# Properties predicted by machine learning for materials that may not exist (not simulated directly)

Calculations on a-AlTeO$_{x}$ (Al:Te = 50:50) with ML-r2SCAN (remark: a learned potential made the glass) yield a formation energy of -2.21 eV/atom.
With ML-r2SCAN, we obtain for a-SrSiLaO$_{x}$ (Sr:Si:La = 49:38:13) (remark: a learned potential made the glass) a formation energy of -3.25 eV/atom.
Calculations on amorphous Se63Ta37 oxide with ML-r2SCAN (remark: a learned potential made the glass) yield a formation energy of -2.04 eV/atom.
With ML-r2SCAN+D3, we obtain for amorphous Si16Ge9Te75 (remark: a learned potential made the glass) a formation energy of 0.06 eV/atom.
With ML-r2SCAN+D3, we obtain for a-Ga–Ge–S (33 at.% Ga, 23 at.% Ge and 44 at.% S) (remark: a learned potential made the glass) a formation energy of -0.42 eV/atom.
With ML-r2SCAN, we obtain for a-GeYO$_{x}$ (Ge:Y = 65:35) (remark: a learned potential made the glass) a formation energy of -2.63 eV/atom.
Calculations on a-Mg–Ge–As–Se (7 at.% Mg, 20 at.% Ge, 10 at.% As and 63 at.% Se) with ML-r2SCAN+D3 (remark: a learned potential made the glass) yield a formation energy of -0.24 eV/atom.
Calculations on a-SiTiAlO$_{x}$ (Si:Ti:Al = 53:39:8) with ML-r2SCAN (remark: a learned potential made the glass) yield a formation energy of -2.96 eV/atom.
With ML-r2SCAN+D3, we obtain for a-Si–Te–S (20 at.% Si, 7 at.% Te and 73 at.% S) (remark: a learned potential made the glass) a formation energy of -0.33 eV/atom.
Calculations on amorphous Al36Sr35Ta17Si12 oxide with ML-r2SCAN (remark: a learned potential made the glass) yield a formation energy of -3.18 eV/atom.
With ML-r2SCAN, we obtain for a-LaAlSiTiO$_{x}$ (La:Al:Si:Ti = 59:32:5:4) (remark: a learned potential made the glass) a formation energy of -3.44 eV/atom.
Calculations on amorphous Si43Ta35Y22 oxynitride with 20% N with ML-r2SCAN (remark: a learned potential made the glass) yield a formation energy of -2.70 eV/atom.
With ML-r2SCAN, we obtain for amorphous silicon aluminum oxide (Al/(Si+Al) = 0.19) (remark: a learned potential made the glass) a formation energy of -2.93 eV/atom.
Calculations on amorphous As39Ge9S52 with ML-r2SCAN+D3 (remark: a learned potential made the glass) yield a formation energy of -0.10 eV/atom.
With ML-r2SCAN+D3, we obtain for a-Ge–Sb–Te–Se (22 at.% Ge, 7 at.% Sb, 61 at.% Te and 10 at.% Se) (remark: a learned potential made the glass) a formation energy of 0.03 eV/atom.
With ML-r2SCAN+D3, we obtain for a-AlAsS (atomic ratio Al:As:S = 25:25:50) (remark: a learned potential made the glass) a formation energy of -0.69 eV/atom.
Calculations on a-Ga–Ge–Si–Se (10 at.% Ga, 27 at.% Ge, 14 at.% Si and 49 at.% Se) with ML-r2SCAN+D3 (remark: a learned potential made the glass) yield a formation energy of -0.21 eV/atom.
With ML-r2SCAN+D3, we obtain for a-Si–Te–Se (17 at.% Si, 21 at.% Te and 62 at.% Se) (remark: a learned potential made the glass) a formation energy of -0.16 eV/atom.
With ML-r2SCAN, we obtain for a-MgSiLaO$_{x}$ (Mg:Si:La = 46:33:21) (remark: a learned potential made the glass) a formation energy of -3.14 eV/atom.
Calculations on a-SiMgSrO$_{x}$ (Si:Mg:Sr = 46:33:21) with ML-r2SCAN (remark: a learned potential made the glass) yield a formation energy of -3.05 eV/atom.
Calculations on a-Si-Ti-Mg-O-N (cation ratio Si:Ti:Mg = 73:22:5, N/(N+O) = 0.35) with ML-r2SCAN (remark: a learned potential made the glass) yield a formation energy of -2.21 eV/atom.
With ML-r2SCAN, we obtain for amorphous S84Ti16 oxynitride with 13% N (remark: a learned potential made the glass) a formation energy of -1.93 eV/atom.
With ML-r2SCAN, we obtain for a-TiSiScO$_{x}$ (Ti:Si:Sc = 61:20:19) (remark: a learned potential made the glass) a formation energy of -3.02 eV/atom.
With ML-r2SCAN+D3, we obtain for a-Ge–Sb–Se (15 at.% Ge, 15 at.% Sb and 70 at.% Se) (remark: a learned potential made the glass) a formation energy of -0.14 eV/atom.